Estimates, from a fitted model

Each compound, then its ML-estimated lattice constant c [Å]
Rb2Hf3SeF12 [R-3m] is 19.7
Gd0.71Er0.29VO4 [I41/amd, no. 141] is 6.2
Ru2Mn2Ba6K2O17 [P63/mmc, no. 194] is 17.9
CeCu2B2C [I4/mmm] is 8.6
LaSiSn [P63mc, no. 186] is 11.0
CAsNO2F2 [I-4] is 9.0